Q: What does ML-r2SCAN meta-GGA give for C6H10INO2 (P-1)?
A: The hole mass is 6.0 m_e.

Task: estimate the ML-r2SCAN+rVV10 result for Li2B5O5·2H2O (C2/c).
Answer: hole mass 7.4 m_e